# Machine-learning estimates for real and hypothetical materials (not calculations)

formula	symmetry	functional	result
BaSr2CaPt	P4/mmm	ML-r2SCAN	unscreened plasma energy of free electrons 2.7 eV
Hf10MnTe12S9	P4	ML-r²SCAN+rVV10	cohesive energy 5.3 eV/atom